# Machine-learning estimates for possibly hypothetical materials

With ML-r2SCAN, we obtain for TaMnGe [P6̄2m] (remark: without LO-TO splitting) a top optical phonon of 308 cm-1. Calculations on Be6Al2SiO11 [P1] with ML-r2SCAN (remark: without LO-TO splitting) yield a top optical phonon of 1013 cm-1. With ML-r2SCAN+rVV10, we obtain for KAgSe [I4/mmm] (remark: without LO-TO splitting) a top optical phonon of 193 cm-1. With ML-r2SCAN+rVV10, we obtain for Mg2MnTe3 [Cc] (remark: without LO-TO splitting) a top optical phonon of 263 cm-1. With ML-r2SCAN, we obtain for RbCuF₆ [R3̄] (remark: without LO-TO splitting) a top optical phonon of 630 cm-1. With ML-r2SCAN, we obtain for Ba6Sr4Sn5H30O5 [C2] (remark: without LO-TO splitting) a top optical phonon of 2062 cm-1. With ML-r2SCAN, we obtain for HfPtGa [P6̄2m] (remark: without LO-TO splitting) a top optical phonon of 226 cm-1. Calculations on AcRh₂O₆ [Pbam] with ML-r2SCAN (remark: without LO-TO splitting) yield a top optical phonon of 657 cm-1.